According to ML-r2SCAN with HSE06 band edges, Pt2Ge on a 4H-SiC(0001) substrate (remark: this method failed a lab check) has an n-SBH of 1.76 eV.
At the ML-HSE06 hybrid DFT level, a SnRaO3(121) slab [#74] (from the bulk band edges) shows an ionization potential (IP) of 7.01 eV.